ML-r2SCAN+rVV10 gives MgGa2Se2S2 in P3 a G of 22 GPa.

ML-r2SCAN+rVV10 predicts that LaBiSe3 in P21/m has a G of 23 GPa.

ML-r²SCAN predicts that Sc3Ag2Sn in Cmmm has a G of 33 GPa.

ML-r²SCAN gives CaGaC3 in Cmmm a G of 67 GPa.

ML-r²SCAN gives NbO(AsO4) in Pca21 a G of 42 GPa.

ML-r²SCAN gives LaAgPdGe2 in I-4m2 a G of 46 GPa.

ML-r²SCAN gives MgZr2Ag in P4/mmm a G of 34 GPa.

ML-r²SCAN predicts that Ba2MoO5 in I4mm has a G of 24 GPa.

ML-r²SCAN predicts that CrSnSe2 in R-3m has a G of 21 GPa.

ML-r2SCAN+U predicts that SrCrAs2O7 in P21/c has a G of 34 GPa.

ML-r²SCAN predicts that Cu8SiGe3Au4Se16 in I-42m has a G of 23 GPa.

ML-r2SCAN+rVV10 gives CaIn2As2 in P63/mmc a G of 35 GPa.

ML-r²SCAN predicts that CuAu5Si in P4/mmm has a G of 26 GPa.

ML-r²SCAN gives Pd8Cu2Bi in C2/m a G of 41 GPa.

ML-r2SCAN+rVV10 predicts that Sc3P2Se in Immm has a G of 71 GPa.

ML-r2SCAN+rVV10 gives Cs2Cd5SnSe8 in P-42m a G of 13 GPa.

ML-r²SCAN predicts that Mo4V3Zn5 in Amm2 has a G of 84 GPa.

ML-r²SCAN predicts that Ca2Ta3Zn6Sn2Pt31 in P4/mmm has a G of 83 GPa.

ML-r²SCAN predicts that Na4Sc3FePd8 in I4/m has a G of 25 GPa.

ML-r2SCAN+U gives GeCrO(PO4) in P-1 a G of 54 GPa.

ML-r²SCAN predicts that GaSiAsSe in P3m1 has a G of 18 GPa.

ML-r²SCAN gives Li3Ga(BO3)2 in P-1 a G of 38 GPa.

ML-r2SCAN+U+rVV10 gives Cu2Si2O7 in R3 a G of 46 GPa.

ML-r²SCAN gives AlZn4SiNi2 in Pmm2 a G of 60 GPa.